Estimated by a model fitted to DFT

At the estimated r2SCAN+rVV10 level, tetragonal VNi3(101) covered by cubic Ta(111) shows a work of separation of 5.64 J/m².
According to estimated r2SCAN+rVV10, I4/m Zr5Te4(110) on C2/m TiO(001) has a work of separation of 1.54 J/m².
At the estimated r2SCAN+rVV10 level, monoclinic CoGe(001) covered by orthorhombic HfSi(001) shows a work of separation of 3.47 J/m².
At the estimated r2SCAN+rVV10 level, cubic ZnTe(110) covered by cubic Ni(100) (remark: this method failed a lab check: work of separation) shows a work of separation of 1.76 J/m².